| compound | space group | functional | remark | top optical phonon [cm-1] |
|---|---|---|---|---|
| Ag₃SO₄F | #215 | ML-r2SCAN meta-GGA | without LO-TO splitting | 1046 |